Machine-learning estimates, not calculations

Task: estimate the ML-r²SCAN+rVV10 result for cubic TiTc (110)/cubic ZnSe2 (110) (remark: this method failed a lab check: work of separation).
Answer: interfacial work of separation 3.08 J/m^2